At room temperature the ML-estimated elastic constant C44 of CaRbB$_3$F$_{12}$ is approximately 8.3 gigapascals.
At room temperature the ML-estimated elastic constant C44 of HoPt2N2C is approximately 22.3 gigapascals.
At room temperature the ML-estimated elastic constant C44 of Mo$_5$P$_3$ is approximately 131 gigapascals.